ML-r2SCAN gives a crystalline CoTiN₂/a-ZrO₂ gate stack (remark: a learned potential made the glass) a unrelaxed work of separation of 1.83 J/m².

ML-r2SCAN predicts that a Mn₃Mo/a-SiO₂ gate stack (remark: a learned potential made the glass) has a unrelaxed work of separation of 1.51 J/m².

ML-r2SCAN predicts that a crystalline HfPt/a-HfO₂ gate stack (remark: a learned potential made the glass) has a unrelaxed work of separation of 3.98 J/m².

ML-r2SCAN gives NbSi on amorphous HfO2 (remark: a learned potential made the glass) a unrelaxed work of separation of 1.71 J/m².

ML-r2SCAN gives a VTa/a-Al₂O₃ gate stack (remark: a learned potential made the glass) a unrelaxed work of separation of 3.18 J/m².

ML-r2SCAN predicts that a ReNi/a-ZrO₂ gate stack (remark: a learned potential made the glass) has a unrelaxed work of separation of 2.25 J/m².

ML-r2SCAN gives an AlSr/a-SiO₂ gate stack (remark: a learned potential made the glass) a unrelaxed work of separation of 2.20 J/m².

ML-r2SCAN gives an In₃Tc/a-ZrO₂ gate stack, with 2 O/nm² at the interface (remark: a learned potential made the glass) a unrelaxed work of separation of 1.36 J/m².

ML-r2SCAN gives a crystalline Nb₃TiN₄/a-HfSiO₄ gate stack, with 2 O/nm² at the interface (remark: a learned potential made the glass) a unrelaxed work of separation of 2.26 J/m².

ML-r2SCAN gives GaLu on amorphous ZrO2 (remark: a learned potential made the glass) a unrelaxed work of separation of 3.68 J/m².

ML-r2SCAN gives a crystalline Lu₃Os/a-ZrO₂ gate stack (remark: a learned potential made the glass) a unrelaxed work of separation of 4.84 J/m².

ML-r2SCAN predicts that a crystalline W₃AlN₄/a-ZrO₂ gate stack, with 7 O/nm² at the interface (remark: a learned potential made the glass) has a unrelaxed work of separation of 4.62 J/m².

ML-r2SCAN predicts that a SrTi/a-HfO₂ gate stack (remark: a learned potential made the glass) has a unrelaxed work of separation of 2.88 J/m².

ML-r2SCAN predicts that CaPt on amorphous HfO2 with 2 O/nm² between them (remark: a learned potential made the glass) has a unrelaxed work of separation of 2.90 J/m².

ML-r2SCAN gives a CuSi/a-HfSiO₄ gate stack (remark: a learned potential made the glass) a unrelaxed work of separation of 0.78 J/m².

ML-r2SCAN gives an Ir₃Ta/a-Al₂O₃ gate stack, with 2 O/nm² at the interface (remark: a learned potential made the glass) a unrelaxed work of separation of 2.37 J/m².

ML-r2SCAN gives largely disordered AlPd on amorphous HfO2 (remark: a learned potential made the glass) a unrelaxed work of separation of 2.14 J/m².

ML-r2SCAN predicts that Zr3Ga on amorphous ZrO2 (remark: a learned potential made the glass) has a unrelaxed work of separation of 3.79 J/m².

ML-r2SCAN predicts that crystalline Zr3Sb on amorphous ZrO2 (remark: a learned potential made the glass) has a unrelaxed work of separation of 3.56 J/m².

ML-r2SCAN predicts that a W₃Tl/a-ZrO₂ gate stack (remark: a learned potential made the glass) has a unrelaxed work of separation of 0.87 J/m².

ML-r2SCAN predicts that a largely disordered PbTi/a-HfO₂ gate stack (remark: a learned potential made the glass) has a unrelaxed work of separation of 1.72 J/m².

ML-r2SCAN predicts that an Ir₃Ru/a-ZrO₂ gate stack (remark: a learned potential made the glass) has a unrelaxed work of separation of 2.03 J/m².

ML-r2SCAN gives a CaZr/a-ZrO₂ gate stack (remark: a learned potential made the glass) a unrelaxed work of separation of 3.50 J/m².

ML-r2SCAN gives a crystalline WZrN₂/a-HfO₂ gate stack, with 4.5 O/nm² at the interface (remark: a learned potential made the glass) a unrelaxed work of separation of 4.59 J/m².